Surrogate-model predictions for materials that may not exist (not calculations)

crystal & theory & remark & Schottky barrier height for electrons [eV] \\
\hline
Zr3Ir on 3C-SiC(001) & ML-r2SCAN with HSE06 band edges & this method failed a lab check & 0.3 \\